ML-r²SCAN+SOC predicts that Bi₂K₂CsF₉ (P321) has a valence-band spin-splitting coefficient α of 0.0841 eV Å.
ML-r²SCAN+SOC predicts that Pb2IClF2 (P4mm) has a valence-band spin-splitting coefficient α of 0.2990 eV Å.
ML-r²SCAN+SOC gives Li5LaTl2S5 (P42/mcm) a valence-band spin-splitting coefficient α of 0.0000 eV Å.
ML-r²SCAN+SOC gives Si18H36Cl4In8O6Pt (P-1) a valence-band spin-splitting coefficient α of 0.0000 eV Å.
ML-r²SCAN+SOC gives TcZnO₃ (Pca2₁) a valence-band spin-splitting coefficient α of 0.0718 eV Å.
ML-r²SCAN+SOC predicts that BaOF (C2/m) has a valence-band spin-splitting coefficient α of 0.0000 eV Å.
ML-r²SCAN+SOC gives SbPS (P2₁/c) a valence-band spin-splitting coefficient α of 0.0000 eV Å.
ML-r²SCAN+SOC predicts that Pb₂IBrF₂ (P4mm) has a valence-band spin-splitting coefficient α of 0.3127 eV Å.